Calculated results with some random noise added

| Compound | System | Theory | Binding energy (positive if they attract) (Fermi level at mid-gap) [eV] |
|---|---|---|---|
| monoclinic HfO2 | Ca-on-Hf substitution immediately neighbouring F substituting for O | approximate HSE06 | 1.19 |